# Estimates from a network trained on simulations for known or invented materials (not first-principles results)

compound & space group & method & rigidity modulus [GPa] \\
\hline
NbO(AsO4) & Pnma & ML-r2SCAN & 49.1 \\
RbZn(CO3)F & P-62m, no. 189 & ML-r2SCAN & 26.0 \\